formula, space group, method, remark, log moment slope with log volume
Ra3NdReO6, "R3m, rhombohedral", ML-r2SCAN, 4f moments left out, 0.22